Predictions of a model fitted to DFT for known or invented materials.

Si–Al–O–N glass (24.9 at.% Si, 11.7 at.% Al, 55.1 at.% O and 8.2 at.% N) / ML-DFT-r2SCAN (remark: a learned potential made the glass) / form. energy: -2.7 eV atom⁻¹
interface between W (110) and ZnF<sub>2</sub> (110) / ML-r²SCAN+rVV10 with HSE06 band edges / n-type barrier height: 1.7 eV
amorphous Si33S67 / ML-DFT-HSE06 (remark: a learned potential made the glass) / predicted electronic gap not counting tail states: 3.8 eV
Mg<sub>2</sub>Ir<sub>5</sub>LaTa<sub>2</sub> (space group P-4m2), (112) face / ML-RPBE / RPBE adsorption energy of OH: -1.4 eV
In<sub>0.3125</sub>Al<sub>0.6875</sub>As<sub>0.375</sub>Sb<sub>0.625</sub>/Zn<sub>0.6875</sub>Hg<sub>0.3125</sub>S heterojunction (substrate: InAs(001)) / ML-HSE06 with spin–orbit coupling (remark: this method failed a lab check) / conduction band offset E<sub>c</sub>(second layer) − E<sub>c</sub>(first layer): -1.0 eV
Ba<sub>2</sub>Ga<sub>3</sub>In<sub>3</sub> (space group Pmmm) / ML-DFT-r2SCAN / bulk modulus K: 36 GPa
Al–Ti–Ba–O glass (26 at.% Al, 8.3 at.% Ti, 5.1 at.% Ba and 60.6 at.% O) / ML-r²SCAN with HSE06's shift (remark: a learned potential made the glass; this method failed a lab check) / predicted Tauc optical gap: 4.6 eV
film of RhBi on β-Ga<sub>2</sub>O<sub>3</sub> (001) / ML-DFT-r2SCAN / energy per unit interface area: 1.4 J/m2
MgSiAsP (space group I2<sub>1</sub>2<sub>1</sub>2<sub>1</sub>) / ML-DFT-r2SCAN (remark: without LO-TO splitting) / maximum zone-center phonon frequency (no LO-TO splitting): 451 1/cm
MnSe (space group P2/m), Li on Mn's site, in the growth that favours it most / ML-r²SCAN+rVV10 with HSE06 band edges (remark: further charges may be stable) / defect formation energy with E<sub>F</sub> halfway between the VBM and CBM: -0.4 eV
BaSi<sub>2</sub>O<sub>5</sub> (space group Cmce) / ML-DFT-HSE06 / formation energy from the elements: -2.9 eV atom⁻¹
KMoO<sub>3</sub> (space group Pm-3m), (110) face / ML-DFT-r2SCAN / surface energy σ: 1.2 J/m2